Estimated by a model fitted to DFT

ML-predicted r²SCAN+rVV10 gives R-3c NdAlO3(10-14) on Fm-3m PrN(100) an interfacial work of separation of 1.09 J/m².
ML-predicted r²SCAN+rVV10 predicts that AgLaOS(102) [P4/nmm]/LiI(110) [Fm-3m] has an interfacial work of separation of 0.68 J/m².
ML-predicted r²SCAN+rVV10 predicts that MgCN2(11-20) [R-3m]/AgTcO4(101) [I41/a] has an interfacial work of separation of 0.76 J/m².
ML-predicted r²SCAN+rVV10 gives Pm-3m TiRe(100) on I-4 Cu2ZnSnS4(100) (remark: this method failed a lab check: work of separation) an interfacial work of separation of 3.06 J/m².